Task: estimate the ML-r2SCAN result for hexagonal RhAlCr2 (P6_3/mmc, hexagonal).
Answer: vibrational free energy F_vib at T = 50 K 40 meV per atom

Q: What does ML-r²SCAN+U give for cubic Mn3As7O13I (F-43c, cubic)?
A: The vibrational free energy F_vib at T = 50 K is 61 meV per atom.

Q: What does ML-r2SCAN give for cubic Cs6Mg2C4O16S (Fd-3, cubic)?
A: The vibrational free energy F_vib at T = 50 K is 85 meV per atom.

Q: What does ML-r2SCAN give for monoclinic BeSCNF (P2_1/m, monoclinic)?
A: The vibrational free energy F_vib at T = 50 K is 98 meV per atom.

Q: What does ML-r²SCAN+rVV10 give for rhombohedral AgScTeS (R-3m, rhombohedral)?
A: The vibrational free energy F_vib at T = 50 K is 27 meV per atom.

Q: What does ML-r2SCAN give for monoclinic sodium cerate (Na2CeO3) (C2/m, monoclinic)?
A: The vibrational free energy F_vib at T = 50 K is 49 meV per atom.

Task: estimate the ML-r2SCAN result for Cu2AlSiSeS3 (Cm).
Answer: vibrational free energy F_vib at T = 50 K 44 meV per atom

Task: estimate the ML-r²SCAN+rVV10 result for triclinic Ag2Cr2MnHfS8 (P-1, triclinic).
Answer: vibrational free energy F_vib at T = 50 K 38 meV per atom

Task: estimate the ML-r2SCAN result for cubic Cs2Sr2C3O9 (I2_13, cubic).
Answer: vibrational free energy F_vib at T = 50 K 87 meV per atom

Task: estimate the ML-r2SCAN result for cubic BeCd3Se4 (P-43m, cubic).
Answer: vibrational free energy F_vib at T = 50 K 29 meV per atom

Task: estimate the ML-r²SCAN+rVV10 result for orthorhombic CaBa2Sb2 (Ibam, orthorhombic).
Answer: vibrational free energy F_vib at T = 50 K 16 meV per atom

Q: What does ML-r²SCAN+U give for cubic IrNiSr2O6?
A: The vibrational free energy F_vib at T = 50 K is 58 meV per atom.